Surrogate-model predictions

formula; space group; system; method; remark; result
wurtzite aluminum nitride; -; Si on the Al site adjacent to Si on the N site; estimated hybrid DFT (HSE06); shallow levels aren't counted; charge-state transition level (2+/4+) under the CBM 5.05 eV
ordered Hf0.5Zr0.5O2; No. 7; Ca on the Hf site adjacent to Si on the Zr site, long-range-ordered alloy; ML-estimated hybrid DFT (HSE06); shallow levels aren't counted; charge-state transition level (4−/2−) under the CBM 0.16 eV
tetragonal STO; No. 140; Na on the Sr site adjacent to a Cr interstitial; ML-estimated hybrid DFT (HSE06); shallow levels aren't counted; charge-state transition level (−/0) under the CBM 0.09 eV